Surrogate-model predictions

ML-r²SCAN+rVV10 gives F-43m beryllium sulfide (111)A covered by I41md niobium arsenide (101) (remark: this method failed a lab check: work of separation) a work of separation W_sep of 1.84 J/m2.

ML-r²SCAN+rVV10 gives Fd-3m TiW(100) [bcc (100)] covered by Fd-3m LaNi2(100) a work of separation W_sep of 3.58 J/m2.

ML-r²SCAN+rVV10 predicts that P42/m palladium sulfide (001) covered by Pm-3m ruthenium aluminide (100) (remark: this method failed a lab check: work of separation) has a work of separation W_sep of 3.49 J/m2.

ML-r²SCAN+rVV10 gives the boron nitride (110) (zinc blende type)/antimony(0001) interface (remark: this method failed its lab check) a work of separation W_sep of 0.46 J/m2.